Rough figures, taken from calculations and perturbed at random

- monoclinic HfO2, nearest-neighbour pair of Ba substituting for Hf and C occupying one O site: approximate HSE06 energy lowering upon pairing, Ba_Hf(-2) + C_O(+4) → Ba_Hf–C_O(+2) 3.67 eV